Estimated by a model fitted to DFT

According to surrogate DFT-HSE06, V(Hf)-mediated As(Hf) diffusion in monoclinic HfO₂ in #14 (q = -3) has a migration barrier of 4.08 eV.